Formula & Space group & System & Functional & Lattice thermal diffusivity [mm²/s] \\
\hline
BaGd2Si2S8 & Cc & temp. 300 K & ML-r2SCAN & 0.41 \\